Properties predicted by machine learning (not calculations):

orthorhombic NdCrO₃ by ML-r2SCAN with spin–orbit coupling => conduction spin splitting coefficient α 0.000 eV Å
Li₂Ge₂(NH₃) (P2₁/c, No. 14) by ML-r2SCAN with spin–orbit coupling => conduction spin splitting coefficient α 0.000 eV Å
K₃TlNbO₃F₃ (Amm2, No. 38) by ML-r2SCAN with spin–orbit coupling => conduction spin splitting coefficient α 0.188 eV Å
Rb₂PdBr₆ (Fm-3m, No. 225) by ML-r2SCAN with spin–orbit coupling => conduction spin splitting coefficient α 0.000 eV Å
Nd₄Po₃S₃ (P-1, No. 2) by ML-r2SCAN with spin–orbit coupling => conduction spin splitting coefficient α 0.000 eV Å
RbSbCl₆ (C2/m, No. 12) by ML-r2SCAN with spin–orbit coupling => conduction spin splitting coefficient α 0.000 eV Å
RbCd₂Br₅ (Cmcm, No. 63) by ML-r2SCAN with spin–orbit coupling => conduction spin splitting coefficient α 0.000 eV Å
Ba₂BiO₂SI (P2₁/m, No. 11) by ML-r2SCAN with spin–orbit coupling => conduction spin splitting coefficient α 0.000 eV Å
Na₂SrI₄ (I4/m, No. 87) by ML-r2SCAN with spin–orbit coupling => conduction spin splitting coefficient α 0.000 eV Å
PoSeO (P21/m) by ML-r2SCAN with spin–orbit coupling => conduction spin splitting coefficient α 0.000 eV Å
Mg3(BO3)P (Pmm2) by ML-r2SCAN with spin–orbit coupling => conduction spin splitting coefficient α 0.053 eV Å
Ba₂As₇I (P2₁/m, No. 11) by ML-r2SCAN with spin–orbit coupling => conduction spin splitting coefficient α 0.000 eV Å